Machine-learning estimates for real and hypothetical materials.

ML-r²SCAN run on Y5Ho5Cr4C14(11-21) surface (space group P-3m1) finished: surface energy = 1.55 J/m2